Surrogate-model predictions

formula & functional & remark & result \\
\hline
cubic MgSe$_2$(100)/B1 LuN(100) junction & ML-estimated r²SCAN+rVV10 & - & work of separation per unit area 0.67 J m-2 \\
face-centered cubic Au(100)/orthorhombic CsO(011) junction & ML-estimated r²SCAN+rVV10 & this method failed a lab check: work of separation & work of separation per unit area 0.55 J m-2 \\
hexagonal LiPd(10$\bar{1}$0)/tetragonal MoO$_2$(100) junction & ML-estimated r²SCAN+rVV10 & - & work of separation per unit area 1.47 J m-2 \\
P42/mnm MnO2(100) on I4/mcm Ba3TiS5(001) & ML-estimated r²SCAN+rVV10 & - & work of separation per unit area 1.21 J m-2 \\
Fm-3m Ca(111) on Fm-3m Rh(110) & ML-estimated r²SCAN+rVV10 & - & work of separation per unit area 3.42 J m-2 \\
rhombohedral NiS(02$\bar{2}$1)/tetragonal PdHg(110) junction & ML-estimated r²SCAN+rVV10 & - & work of separation per unit area 1.35 J m-2 \\
hexagonal Co(10$\bar{1}$0)/rhombohedral KLaTe$_2$(01$\bar{1}$2) junction & ML-estimated r²SCAN+rVV10 & this method failed a lab check: work of separation & work of separation per unit area 1.35 J m-2 \\
tetragonal Zr$_3$Te(100)/oP$_{10}$-CrB$_4$(101) junction & ML-estimated r²SCAN+rVV10 & - & work of separation per unit area 3.4 J m-2 \\
Ti(0001) coating on orthorhombic perovskite-structured NaTaO$_3$(120) & ML-estimated r²SCAN+rVV10 & this method failed a lab check: a work of adhesion's change between two substrates & interface separation energy 2.27 J m-2 \\
P6/mmm ThNi2(10-10) on Pm-3m LaSn3(110) & ML-estimated r²SCAN+rVV10 & - & work of separation per unit area 3.08 J m-2 \\
stannite-type Cu$_2$CdSnTe$_4$(103)/rhombohedral RbSmO$_2$(0001) junction & ML-estimated r²SCAN+rVV10 & - & work of separation per unit area 0.54 J m-2 \\
monoclinic SrBi$_2$O$_4$(100)/β-SiB$_3$(010) junction & ML-estimated r²SCAN+rVV10 & - & work of separation per unit area 0.98 J m-2 \\